{"formula": "Sr(SHfN)2", "sg": "C2/c", "case": "(010) surface", "xc": "ML-DFT (r2SCAN)", "VBM depth below vacuum [eV]": 4.93}
{"formula": "La6F7", "sg": "C2/m", "xc": "ML-r²SCAN+rVV10", "bulk modulus B [GPa]": 54}
{"formula": "BaSrBi6Pb8F38", "sg": "P1", "xc": "ML-DFT (r2SCAN)", "hole effective mass [m_0]": 9.0}
{"formula": "Ti5Ta2N7", "sg": "P-1", "case": "(12-1) surface", "xc": "ML-DFT (r2SCAN)", "workfunction [eV]": 2.79}
{"formula": "LaLuO3/SrHfO3 on SrTiO3(001)", "xc": "an ML model of a dielectric-dependent hybrid with spin–orbit coupling", "remark": "this method failed a lab check", "E_v(LaLuO3) - E_v(SrHfO3) [eV]": 0.95}
{"formula": "Pm-3m PbTiO3(100) on C2/m In2Si2O7(110)", "xc": "ML-r²SCAN+rVV10 with HSE06 band edges", "E_v(PbTiO3) - E_v(In2Si2O7) [eV]": 1.88}
{"formula": "La2NiScO6", "sg": "P21/c", "xc": "ML-r²SCAN+U", "hole effective mass [m_0]": 2.65}
{"formula": "TlPd2Se3", "sg": "P-3m1", "case": "Se vacancy", "xc": "ML-hybrid DFT (HSE06)", "remark": "further charges may be stable", "(0/1−) level relative to the valence band maximum [eV]": 0.58}
{"formula": "Ti3Ga5", "sg": "Pmmm", "case": "(111) surface", "xc": "an ML model of the study of adsorption in HSE06 (starting from r²SCAN's structures)", "Cl adsorption energy (HSE06) [eV]": -1.78}
{"formula": "largely disordered La3Hf/a-HfSiO4", "xc": "ML-DFT (r2SCAN)", "remark": "a learned potential made the glass; this method failed a lab check", "effective work function [eV]": 3.61}
{"formula": "non-crystalline Al2O3-K2O (44 mol% K2O, balance Al2O3)", "xc": "ML-r²SCAN+rVV10", "remark": "a learned potential made the glass", "mass density [g/cm3]": 2.59}
{"formula": "C8H5BrN4", "sg": "P21/c", "case": "(10-1) surface", "xc": "ML-DFT (r2SCAN)", "specific surface energy [J/m^2]": 0.07}
{"formula": "NPoI", "sg": "R3m", "xc": "ML-HSE06+D3", "total (electronic + ionic) dielectric constant": 35.3}
{"formula": "interface of AlAs with GaAsSb (Sb content 18.75%), coherently strained to (001)-oriented InP", "xc": "ML-HSE06 with spin–orbit coupling", "remark": "this method failed a lab check", "E_v(AlAs) - E_v(GaAs0.8125Sb0.1875) [eV]": -0.71}
{"formula": "Ge5S6", "sg": "C2/m", "case": "gallium incorporated on the germanium sublattice", "xc": "ML-r²SCAN with HSE06 band edges", "remark": "further charges may be stable", "(1+/0) level relative to the valence band maximum [eV]": 0.48}
{"formula": "Ba3SrIr", "sg": "Cc", "xc": "ML-DFT (r2SCAN)", "resistivity ρ at 300 K [μΩ·cm]": 80}